Surrogate-model predictions for materials that may not exist (not simulated directly)

crystal  theory  remark  effective work function [eV]
V3Ga/Al2O3 interface  ML-r2SCAN  a learned potential made the glass; this method failed a lab check  4.0
Ca3Ta/HfSiO4 interface  ML-r2SCAN  a learned potential made the glass; this method failed a lab check  3.7
crystalline Ti3VN4/HfSiO4 interface  ML-r2SCAN  a learned potential made the glass; this method failed a lab check  4.1
crystalline RuW/HfO2 interface  ML-r2SCAN  a learned potential made the glass; this method failed a lab check  4.2
crystalline Ti3ZrN4/HfO2 interface, with 7 O/nm² at the interface  ML-r2SCAN  a learned potential made the glass; this method failed a lab check  5.0
Sc3Os/SiO2 interface  ML-r2SCAN  a learned potential made the glass; this method failed a lab check  3.3
Pb3Ru/ZrO2 interface  ML-r2SCAN  a learned potential made the glass; this method failed a lab check  4.2
Sb3In/Al2O3 interface  ML-r2SCAN  a learned potential made the glass; this method failed a lab check  4.4
largely disordered NiSr on amorphous HfSiO4 with 2 O/nm² between them  ML-r2SCAN  a learned potential made the glass; this method failed a lab check  3.6
crystalline CrTa/HfO2 interface, with 2 O/nm² at the interface  ML-r2SCAN  a learned potential made the glass; this method failed a lab check  3.9
crystalline V3WN4 on amorphous HfSiO4 with 7 O/nm² between them  ML-r2SCAN  a learned potential made the glass; this method failed a lab check  6.0
crystalline MoPd/HfO2 interface  ML-r2SCAN  a learned potential made the glass; this method failed a lab check  4.4